Values estimated by a neural network for real and hypothetical materials (not simulated directly)

an ML model of the study of adsorption in HSE06+D4 (starting from r2SCAN's structures) run on ordered AlSb₀.₅As₀.₅ (I-42d, no. 122), (1 1 0) surface finished: adsorption energy of OH by HSE06+D4 = -0.45 eV
an ML model of the study of adsorption in HSE06+D4 (starting from r2SCAN's structures) run on Bi₃GaO₆ (Cmc2₁, no. 36), (1 1 0) surface finished: adsorption energy of OH by HSE06+D4 = 1.61 eV
ML-RPBE run on Sr₂Ni₃Zn (R-3m, no. 166), (10-11) surface finished: adsorption energy of S by RPBE = -2.73 eV
ML-RPBE run on HfIrSi₂ (Pbam, no. 55), (0 0 1) surface finished: adsorption energy of H by RPBE = -0.42 eV
ML-RPBE run on TiIrBi (F-43m, no. 216), (1 1 0) surface finished: adsorption energy of H by RPBE = -0.49 eV
an ML model of the study of adsorption in HSE06 (starting from r2SCAN's structures) run on Zr₁₃Re₂ (I4/m, no. 87), (1 0 1) surface finished: adsorption energy of N by HSE06 = -3.14 eV
ML-RPBE run on Sr3CaMg4 (P4/mmm), (001) surface finished: adsorption energy of N by RPBE = -1.00 eV
an ML model of the study of adsorption in HSE06+D4 (starting from r2SCAN's structures) run on Ti₆GaC (R-3, no. 148), (3-2-12) surface finished: adsorption energy of H by HSE06+D4 = -1.36 eV